crystal & symmetry & theory & remark & result \\
\hline
In2Cr3O12 & I-42d & ML-DFT (r2SCAN) & - & high-frequency dielectric constant 3.62 \\
Mg2NiRuSb2 & Ibam & ML-DFT (r2SCAN) & - & estimated E_g 0.00 eV \\
Ca2PdGe3 & P-42m & ML-DFT (r2SCAN) & - & bulk modulus B 65 GPa \\
a-TeO2–Al2O3–SiO2 (50 mol% TeO2, 19 mol% Al2O3, 31 mol% SiO2) & - & ML-r²SCAN+rVV10 & a learned potential made the glass & energy of formation ΔE_f -2.20 eV atom⁻¹ \\